Machine-learning estimates, not calculations

CaF2 (space group Fm-3m), Hf migration by the interstitial mechanism, fluorite-type, charge +4 / surrogate HSE06 / kinetic barrier to long-range diffusion: 3.02 eV
silicon, Bi on Si's site next to F on Si's site / ML-HSE06 (remark: shallow levels aren't counted) / transition level above valence band (+2/+1): 0.34 eV
polar orthorhombic HfO2, B in interstitial configuration in charge state -3 / ML-HSE06 / hopping barrier for long-range diffusion: 1.48 eV
zinc-blende GaAs, Nb substituting for Ga and B occupying one Ga site on neighbouring sites / ML-estimated HSE06 / binding energy (positive if they attract) (B_Ga(0) + Nb_Ga(0) → B_Ga–Nb_Ga(0)): 0.07 eV
ZrO2, interstitially diffusing Co in charge state +3, tetragonal / ML-r2SCAN / migration barrier: 2.64 eV
wurtzite ZnO, S substituting for O immediately neighbouring the C_O substitutional defect / estimated HSE06 / neutral-state association energy: 0.44 eV
Hf0.5Zr0.5O2 in hafnia's polar orthorhombic form, with Hf and Zr in alternate (001) planes, Sc on Hf's site next to interstitial O / ML-predicted HSE06 / binding energy of the complex formed via Sc_Hf(0) + O_i(+2) → Sc_Hf–O_i(+2): 0.73 eV
rutile SnO2, Ge occupying one Sn site with N occupying one O site as its nearest neighbour / ML-HSE06 / neutral complex dissociation energy: 0.09 eV
low quartz (SiO2), B substituting for Si paired with a vacancy on the Si sublattice at nearest-neighbour distance / estimated HSE06 (remark: shallow levels aren't counted) / E(-4/-5) − E_VBM: 6.28 eV
ZB InP, C on P's site next to Ca on In's site / ML-estimated HSE06 / binding energy of the complex formed via C_P(-1) + Ca_In(-1) + 3 h⁺ → C_P–Ca_In(+1): 0.17 eV
rutile GeO2, interstitial hydrogen next to an extra, interstitial lithium atom / ML-HSE06 / energy gain upon H_i(+1) + Li_i(+1) → H_i–Li_i(+2): -0.21 eV
Al2O3 (space group R-3c), 0 state of mobile interstitial Zn, corundum / ML-predicted r2SCAN / migration barrier: 1.32 eV
4H-SiC, complex of substitutional F on the C sublattice and Sr in place of one C atom / ML-estimated HSE06 (remark: shallow levels aren't counted) / ε(0/-1) measured down from the conduction band edge: 1.01 eV
Ge (space group Fd-3m), +2 state of diffusing Hf interstitials, diamond-cubic / ML-HSE06 / diffusion barrier: 1.59 eV
bixbyite In2O3, complex of S at a site normally held by O and Zr at a site normally held by In at nearest-neighbour separation / ML-HSE06 / pair binding energy at total charge +7: -1.63 eV
anatase TiO2, extra K atom between lattice sites and Y substituting for Ti side by side / surrogate HSE06 / binding energy when E_F lies at the host's own trapped hole's level: -0.32 eV
2H-WSe2, Ti_W-V_W pair / ML-HSE06 / binding energy associated with Ti_W(-2) + v_W(-1) → Ti_W–v_W(-3): -0.13 eV
C (space group Fd-3m), As_C with a neighbouring V_C in charge state -1, diamond-cubic / ML-estimated r2SCAN / diffusion barrier: 8.43 eV
TaC (space group Fm-3m), I substituting Ta and migrating via a Ta vacancy, rock-salt / surrogate r2SCAN / migration enthalpy: 4.57 eV
beta-Si3N4, single Na interstitial immediately neighbouring a vacant N site / ML-HSE06 / binding energy (attraction positive) for v_N(+1) + Na_i(+1) → v_N–Na_i(+2): -0.13 eV
B1 MgO, complex of substitutional Al on the Mg sublattice and a F interstitial / estimated HSE06 (remark: shallow levels aren't counted) / transition level for +1/0 relative to the VBM: 0.69 eV
wurtzite GaN (space group P63mc), nearest-neighbor pair of a Ga_i interstitial and C replacing a Ga atom / ML-predicted HSE06 / binding energy, neutral complex from neutral partners: 4.29 eV
β-Ga2O3, nearest-neighbor pair of a Li interstitial and Zr at a Ga site / estimated HSE06 / equilibrium binding energy at the host's own trapped hole's level: -0.39 eV
zinc-blende ZnTe, nearest-neighbour configuration of the N_Te substitutional defect and the Sn_Zn substitutional defect / surrogate HSE06 (remark: shallow levels aren't counted) / transition level below conduction band (+1/-1): 1.02 eV